Surrogate-model predictions

| Crystal | Theory | Remark | Separation work [J/m²] |
|---|---|---|---|
| tetragonal BaNb₄O₆(001) grown on hexagonal YbSi₂(101̄1) | estimated r²SCAN+rVV10 | - | 1.21 |
| cubic Rh(111) grown on tetragonal Ba₂ZrO₄(001) | estimated r²SCAN+rVV10 | this method failed a lab check: work of separation | 1.1 |